ML estimates for known or invented materials (not calculations).

With ML-HSE06, we obtain for ZnFeGa4Se8 [P-4, #81] an optical permittivity ε_opt of 6.4.
Calculations on KGd2LiS4 [Pn-3m] with ML-HSE06 yield an optical permittivity ε_opt of 5.0.
With ML-HSE06, we obtain for LaVF5 [C2/c, #15] an optical permittivity ε_opt of 2.2.
With ML-HSE06, we obtain for Bi2O2(SiO3) [Aem2, #39] an optical permittivity ε_opt of 4.3.
Calculations on Cu4SnTe4 [I-42m, #121] with ML-r²SCAN yield a high-frequency dielectric constant ε_∞ (r2SCAN) of 16.
With ML-r²SCAN, we obtain for FrLiZnS2 [I-4m2, #119] a high-frequency dielectric constant ε_∞ (r2SCAN) of 4.3.
Calculations on RaSnO3 [Pm-3m, #221] with ML-HSE06 yield an optical permittivity ε_opt of 4.3.
Calculations on Sr6Ca4Hf3Zr2O25 [P2, #3] with ML-r²SCAN yield an optical permittivity ε_opt of 3.8.
With ML-HSE06, we obtain for Cs2AuVS4 [Fddd] an optical permittivity ε_opt of 4.3.
With ML-r²SCAN, we obtain for Ca3Cu8O11 [Ama2, #40] a high-frequency dielectric constant ε_∞ (r2SCAN) of 6.2.
Calculations on Li2Ca2MgSn2S6 [R-3m, #166] with ML-r²SCAN yield a high-frequency dielectric constant ε_∞ (r2SCAN) of 6.8.
With ML-HSE06, we obtain for Ac2SnS5 [Pbam] an optical permittivity ε_opt of 7.7.
With ML-PBEsol+U, we obtain for Bi2Gd4O9 [Pbam, #55] an optical permittivity ε_opt of 4.7.
With ML-r²SCAN and HSE06, we obtain for Hg2PtF7 [P4/mbm] an optical permittivity ε_opt of 3.2.
With ML-r²SCAN, we obtain for BaEuScZrO6 [Pc, #7] an optical permittivity ε_opt of 4.8.
Calculations on Mg2CdSe3 [P63/m, #176] with ML-r²SCAN yield a high-frequency dielectric constant ε_∞ (r2SCAN) of 4.5.
Calculations on RbGaBr4 [P21/c, #14] with ML-HSE06 yield an optical permittivity ε_opt of 2.9.
With ML-r²SCAN, we obtain for Cs6PdGe2S8 [P-1] a high-frequency dielectric constant ε_∞ (r2SCAN) of 3.8.
Calculations on Li8Lu2Mg4ZrZn3S16 [P-1] with ML-r²SCAN and r²SCAN+rVV10 yield an optical permittivity ε_opt of 5.3.
With ML-r²SCAN and r²SCAN+rVV10, we obtain for Ba4La4Ag4Te9S3 [C2/m, #12] an optical permittivity ε_opt of 7.6.
With ML-r²SCAN, we obtain for Mg5PtNb12O36 [P-42m, #111] a high-frequency dielectric constant ε_∞ (r2SCAN) of 5.5.
Calculations on VAsBr2O10 [Cc, #9] with ML-HSE06 yield an optical permittivity ε_opt of 3.5.
Calculations on germanium(II) selenide (GeSe) [R3m, #160] with ML-r²SCAN yield a high-frequency dielectric constant ε_∞ (r2SCAN) of 26.
Calculations on RbCdI3 [R-3, #148] with ML-HSE06 yield an optical permittivity ε_opt of 3.7.